Surrogate-model predictions

wurtzite BeO, Sc interstitial migration, charge state +1 by surrogate r2SCAN -> migration barrier 1.31 eV
GaN, P interstitial migration, charge state +1 by ML-predicted r2SCAN -> migration barrier 1.16 eV
ZnTe, Zn-vacancy-assisted migration of Zn-site Cu, charge state -2 by estimated HSE06 -> migration barrier 1.28 eV
ZnO [P63mc], Se migration by the interstitial mechanism, wurtzite, charge +1 by estimated r2SCAN -> migration barrier 0.68 eV
polar orthorhombic HfO2, O-vacancy-assisted migration of O-site I, charge state +1 by surrogate HSE06 -> migration barrier 3.17 eV
ZnSe, Bi interstitial migration, charge state +1 by surrogate r2SCAN -> migration barrier 0.84 eV
corundum Al2O3, I interstitial migration, charge state -1 by ML-estimated HSE06 -> migration barrier 1.58 eV
GeO2 [P3121], B migration by the interstitial mechanism, α-quartz, charge +1 by surrogate r2SCAN -> migration barrier 1.75 eV
Cu2O [Pn-3m], S migration by the interstitial mechanism, cuprite, charge +2 by ML-r2SCAN -> migration barrier 0.72 eV
bixbyite Y2O3, vanadium interstitial migration, charge state +3 by estimated HSE06 -> migration barrier 1.91 eV
AlN, Ta interstitial migration, charge state +3 by estimated r2SCAN -> migration barrier 1.75 eV
CdTe [F-43m], Mo migration by the vacancy mechanism, zinc-blende, on Cd's site, paired with a vacancy of Cd, charge +2 by surrogate r2SCAN -> migration barrier 1.67 eV